Rough figures, taken from calculations and perturbed at random

zinc-blende SiGe, H_{i}-P_{Si}, alloy with ordered site occupancy
functional: approximate hybrid DFT (HSE06)
remark: P_Si(+1) can rearrange into a lower defect
E_b (neutral defects, positive if bound): 1.23 eV

zinc-blende GaP (space group F-43m), O on P's site next to Zn on Ga's site
functional: approximate hybrid DFT (HSE06)
E_b (neutral defects, positive if bound): 2.89 eV

wurtzite GaN (space group P63mc), Ge on Ga's site next to Sn on Ga's site
functional: approximate hybrid DFT (HSE06)
E_b (Ge_{Ga}^{+1} + Sn_{Ga}^{+1} ⇌ (Ge_{Ga}-Sn_{Ga})^{+2}, positive if bound): -0.57 eV

Si-I, In_{Si}-C_{Si}
functional: approximate hybrid DFT (HSE06)
E_b (C_{Si}^{0} + In_{Si}^{-1} ⇌ (C_{Si}-In_{Si})^{-1}, positive if bound): 0.78 eV

zinc-blende GaAs (space group F-43m), Mg_{Ga}-In_{Ga}
functional: approximate hybrid DFT (HSE06)
E_b (E_F = E_v + E_g/2, positive if bound): 0.02 eV

α-quartz SiO2, V_{O}-N_{O}
functional: approximate hybrid DFT (HSE06)
remark: N_O–v_O(0) has rearranged away from the named sites
E_b (N_{O}^{0} + V_{O}^{0} ⇌ (N_{O}-V_{O})^{0}, positive if bound): 1.48 eV

fluorite CaF2, Y_{Ca}-Na_{Ca}
functional: approximate hybrid DFT (HSE06)
remark: the host may rearrange around Na_Ca–Y_Ca(-2); the host may rearrange around Y_Ca(-1)
E_b (Na_{Ca}^{-1} + Y_{Ca}^{-1} ⇌ (Na_{Ca}-Y_{Ca})^{-2}, positive if bound): -0.03 eV

4H-SiC (space group P63mc), B on C's site next to N on C's site
functional: approximate hybrid DFT (HSE06)
E_b (neutral defects, positive if bound): 2.8 eV

CuAu-type InGaAs2, H_{i}-H_{i}, alloy with ordered site occupancy
functional: approximate hybrid DFT (HSE06)
E_b (H_{i}^{+1} + H_{i}^{+1} + 2 e⁻ ⇌ (H_{i}-H_{i})^{0}, positive if bound): 1.59 eV

cubic C (space group Fd-3m), S_{C}-B_{C}
functional: approximate hybrid DFT (HSE06)
E_b (B_{C}^{-1} + S_{C}^{+2} ⇌ (B_{C}-S_{C})^{+1}, positive if bound): 2.7 eV

m-HfO2, N_{i}-Sn_{Hf}
functional: approximate hybrid DFT (HSE06)
remark: N_i can rearrange into a lower defect
E_b (Sn_{Hf}^{0} + N_{i}^{-1} ⇌ (Sn_{Hf}-N_{i})^{-1}, positive if bound): 0.2 eV

monoclinic HfZrO4 (space group Pc), Sr_{Hf}-Sc_{Hf}, alloy with ordered site occupancy
functional: approximate hybrid DFT (HSE06)
E_b (E_F = E_v + E_g/2, positive if bound): -0.58 eV

α-Al2O3, O_{i}-Ge_{Al}
functional: approximate hybrid DFT (HSE06)
remark: some electrons of Ge_Al(-3) may be the host's own
E_b (n-type limit, E_F = E_c, positive if bound): -0.46 eV

β-Si3N4 (space group P6_3/m), O_{i}-O_{i}
functional: approximate hybrid DFT (HSE06)
remark: O_i–O_i can rearrange into a lower defect
E_b (O_{i}^{0} + O_{i}^{0} ⇌ (O_{i}-O_{i})^{0}, positive if bound): 1.36 eV

monoclinic InGaZnO4 (space group P2/m), H_{i}-F_{i}, alloy with ordered site occupancy
functional: approximate hybrid DFT (HSE06)
remark: F_i can rearrange into a lower defect
E_b (neutral defects, positive if bound): 3.08 eV

monoclinic ZrO2, H_{i}-N_{O}
functional: approximate hybrid DFT (HSE06)
E_b (N_{O}^{-1} + H_{i}^{-1} ⇌ (N_{O}-H_{i})^{-2}, positive if bound): -0.06 eV